Machine-learning estimates for materials that may not exist:

We ran ML-hybrid DFT (HSE06) on rhombohedral ordered CdTe0.5S0.5 [#160] and found that its predicted fundamental gap including spin–orbit effects is 0.59 eV.

We ran ML-DFT (r2SCAN) on orthorhombic Mg6Pd5In [#71] and found that its predicted fundamental gap including spin–orbit effects is 0.00 eV.

When trigonal In5Sb3S3 [#157] is calculated with ML-hybrid DFT (HSE06), the predicted fundamental gap including spin–orbit effects is 0.26 eV.

When Pt2AgC2 [I4/mmm] is calculated with ML-DFT (r2SCAN), the predicted fundamental gap including spin–orbit effects is 0.00 eV.

We ran ML-DFT (r2SCAN) on monoclinic Ag4ZnGa5 [#12] and found that its predicted fundamental gap including spin–orbit effects is 0.00 eV.

We ran ML-hybrid DFT (HSE06) on triclinic Na3V3O7F4 [#2] and found that its predicted fundamental gap including spin–orbit effects is 3.59 eV.

We ran ML-r²SCAN+U on monoclinic La5MnFe4O15 [#6] and found that its predicted fundamental gap including spin–orbit effects is 1.21 eV.

When CaY2Ag4Sn4 [R3m] is calculated with ML-DFT (r2SCAN), the predicted fundamental gap including spin–orbit effects is 0.00 eV.